This thesis concerns TlBi0.36Sb0.64Te2, which has an ML-estimated φ of 5.2 eV.